Estimated by a model fitted to DFT

According to ML-predicted r2SCAN+rVV10, P4/mmm TiAl(101) on R-3m KNdS2(10-11) (remark: this method failed a lab check: work of separation) has a work of separation of 1.03 J/m².

At the ML-predicted r2SCAN+rVV10 level, a film of fluorite-type PtIn2(110) on hexagonal Ru2B3(10-11) shows a work of separation of 2.82 J/m².